Estimates for ideal, clean interfaces

{"formula": "P63/mmc La(0001) on P6/mmm BaAg5(11-21)", "xc": "estimated r2SCAN+rVV10", "interface separation energy [J m⁻²]": 1.83}